Estimates for ideal, clean interfaces

{"formula": "Pm-3m NdCd(100) on Fd-3m ScNi2(100)", "xc": "ML-predicted r2SCAN+rVV10", "work of separation (WoS) [J m-2]": 3}
{"formula": "P3121 AlPO4(10-10) on R-3c InBO3(10-11)", "xc": "ML-predicted r2SCAN+rVV10", "work of separation (WoS) [J m-2]": 1.8}
{"formula": "Cmc21 MoP2(010) on R-3m Ti8C5(01-15)", "xc": "ML-predicted r2SCAN+rVV10", "work of separation (WoS) [J m-2]": 2.8}
{"formula": "Fddd SrN6(001) on Pna21 BiInO3(110)", "xc": "ML-predicted r2SCAN+rVV10", "work of separation (WoS) [J m-2]": 0.5}